{"formula": "Mg2Sn (111)/NaErS2 (0001) heterostructure", "xc": "ML-r2SCAN+rVV10 with HSE06 band edges", "remark": "4f levels left out", "valence band step from NaErS2 to Mg2Sn [eV]": 3.00}
{"formula": "K3B5S8(SH)2", "sg": "#43", "xc": "ML-r2SCANh", "ε(0)": 5.54}